# Predictions of a model fitted to DFT for known or invented materials (not first-principles results)

We ran ML-hybrid DFT (HSE06) on CuCd2GaTe4 (#31) and found that its estimated least direct gap is 1.37 eV.
When NiTiMoO6 (#33) is calculated with ML-r2SCAN+U, the estimated least direct gap is 2.36 eV.
When ZrBi2MoSeO9 (#99) is calculated with ML-r2SCAN+U+rVV10, the estimated least direct gap is 2.18 eV.
We ran ML-HSE06+D3 on W3O14 (P3) and found that its estimated least direct gap is 2.86 eV.
We ran ML-hybrid DFT (HSE06) on Ni(NH3)4(SSiN)2 (#12) and found that its estimated least direct gap is 4.50 eV.
When Ra3Mo2Se6N2 (#166) is calculated with ML-hybrid DFT (HSE06), the estimated least direct gap is 1.59 eV.
We ran ML-r2SCAN+rVV10 on K3RbNbO3F3 (#63) and found that its estimated least direct gap is 4.10 eV.
When ScAl2As3 (#122) is calculated with ML-r2SCAN+rVV10, the estimated least direct gap is 1.57 eV.
We ran ML-r2SCAN+U on Ca3V9O17 (#2) and found that its estimated least direct gap is 0.46 eV.
When Yb2(CrO4)3 (#60) is calculated with ML-hybrid DFT (HSE06), the estimated least direct gap is 3.79 eV.
When Tl2MoO6 (#121) is calculated with ML-hybrid DFT (HSE06), the estimated least direct gap is 2.48 eV.
When BaCaNI (R3m) is calculated with ML-hybrid DFT (HSE06), the estimated least direct gap is 2.77 eV.